Learned estimates of DFT results for real and hypothetical materials:

We ran ML-r2SCAN meta-GGA on tetragonal Ba6Ca5Y2Ga6Ni2 (P4/mmm, #123) and found that its estimated bandgap energy is 0.0 eV. We ran ML-r2SCAN+rVV10 with HSE06 band edges on CaMoO4(112) covered by Ir(111) and found that its n-SBH is 1.2 eV. We ran ML-r2SCAN meta-GGA on a dilute solid solution of barium in beta-W and found that its enthalpy of solution from the pure element is 7.4 eV. We ran ML-GGA-PBEsol on Ti10Al2Zn3Ag (Cm) and found that its bulk modulus B is 121 GPa. When cubic Sr2NiWO6(111) surface (Fm-3m, #225) is calculated with ML-r2SCAN meta-GGA, the ionisation energy is 4.6 eV. When a crystalline NbTi gate electrode on a-SiO2 is calculated with ML-r2SCAN meta-GGA (remark: a learned potential made the glass), the work of separation W_sep without relaxation is 3.1 J/m². When tetragonal Zn4SrSn5O15 (P4/mmm, #123) is calculated with ML-HSE06 with spin-orbit coupling where it matters, averaged at 300 K, over all directions, the HSE06 mean hole effective mass mh* is 2.0 m0. When N_O in rhombohedral SrGe2O3S2 (R3m, #160) is calculated with ML-HSE06 hybrid DFT (remark: further charges may be stable), the (+1/0) level relative to the valence band maximum is 0.6 eV. We ran ML-r2SCAN+rVV10 on Mg2Ti(CN2)N2 (C2) and found that its CBM effective mass is 1.1 m0. We ran ML-r2SCAN with hybrid band edges on the a-Ta0.8Tb0.2O2.3/monolayer WS2 insulator-semiconductor interface (remark: a learned potential made the glass; this method failed a lab check; 4f levels left out) and found that its conduction band offset (Ta0.8Tb0.2O2.3 minus WS2) is 1.0 eV. We ran ML-r2SCAN with HSE06 band edges on Se_i in orthorhombic ScAgSe2 (P212121, #19) (remark: further charges may be stable) and found that its (0/−1) level relative to the valence band maximum is 1.2 eV. When amorphous Ti0.57Hf0.21Al0.16Ta0.06O1.95 is calculated with ML-r2SCAN+rVV10 (remark: a learned potential made the glass), the formation energy E_f is -3.4 eV per atom. When Hf2ScZn2Co5Cu2 (R-3m) is calculated with ML-r2SCAN meta-GGA, the bulk modulus B is 144 GPa. We ran ML-r2SCAN+rVV10 on PbZrO3(011) (Pbam) grown on CaMgC2O6(10-14) (R-3) (remark: this method failed a lab check) and found that its W_sep is 0.9 J/m². We ran ML-r2SCAN+rVV10 on C49-structured TiSi2(010) covered by Cu(001) (remark: this method failed a lab check) and found that its W_sep is 3.1 J/m². We ran an ML model of a learned potential on amorphous Ge35Ga13Si40Se12 and found that its volumetric mass density is 4.3 g/cm³. When the junction between Al0.6875Ga0.3125N and In0.125Al0.125Ga0.75N, coherently strained to (0001)-oriented AlN is calculated with ML-HSE06 + spin-orbit coupling (remark: this method failed a lab check), the conduction band offset of In0.125Al0.125Ga0.75N with respect to Al0.6875Ga0.3125N is -1.1 eV. We ran ML-r2SCAN+rVV10 on the Os(0001)–monolayer Bi2Se3 interface and found that its ideal work of separation (unrelaxed) is 2.6 J/m². We ran ML-r2SCAN+U on neutral V_Ti in monoclinic Ti6O13 (C2/m, #12) (Ti-rich conditions) and found that its formation energy is 12.5 eV. When amorphous Ga0.65Hf0.1Si0.11B0.14 is calculated with ML-r2SCAN meta-GGA (remark: a learned potential made the glass), the formation energy E_f is 0.0 eV per atom. We ran ML-r2SCAN+rVV10 with HSE06 band edges on an AlN(0001)B (P63mc)/GaSb(110) (F-43m) heterostructure and found that its valence band offset of AlN with respect to GaSb is -2.8 eV. We ran ML-HSE06 + spin-orbit coupling on the junction between In0.125Al0.4375Ga0.4375As and Al0.125Ga0.875As0.625P0.375, coherently strained to (001)-oriented AlP (remark: this method failed a lab check) and found that its valence band offset of In0.125Al0.4375Ga0.4375As with respect to Al0.125Ga0.875As0.625P0.375 is 0.1 eV. We ran ML-r2SCAN meta-GGA on rhombohedral Sr3Ag7Ni2 (R-3m, #166) and found that its shear modulus of elasticity is 24 GPa. When monoclinic FeRu3W2O12 (P2/c, #13) is calculated with ML-r2SCAN, with HSE06's ε∞, the εs is 26. When monoclinic CuZn3O3 (Pm, #6) is calculated with ML-r2SCAN meta-GGA, the shear modulus of elasticity is 32 GPa. We ran ML-r2SCAN+rVV10 on PtCoO2(01-12) (R-3m) grown on LaAlO3(0001) (R-3c) (remark: this method failed a lab check) and found that its W_sep is 1.2 J/m². We ran ML-r2SCAN meta-GGA on the (11-1) surface of La2Pd2Al (C2/c) and found that its surface formation energy is 1.0 J/m². We ran ML-r2SCAN+rVV10 on the Cu3Au(111)–monolayer SnS2 interface and found that its ideal work of separation (unrelaxed) is 1.3 J/m². When the Ge–Ni antisite pair in tetragonal BaNiGe3 (I4mm, #107) (charge: 0) is calculated with ML-r2SCAN meta-GGA, the ΔE for site exchange of a nearby atom pair is 1.1 eV. When hexagonal Ca2La2Lu3Os6 (P63/mmc, #194) is calculated with ML-r2SCAN, from the Fermi surface, the average Drude plasma frequency is 2.5 eV. When orthorhombic Fe2Co9Si4Ni9 (Pmmm, #47) is calculated with ML-r2SCAN meta-GGA (remark: without LO-TO splitting), the highest Γ-point phonon frequency is 379 1/cm. We ran ML-r2SCAN+rVV10 with HSE06 band edges on ZnP2(001) (P43212) covered by Pt(111) (Fm-3m) (remark: this method failed a lab check) and found that its n-SBH is 1.0 eV.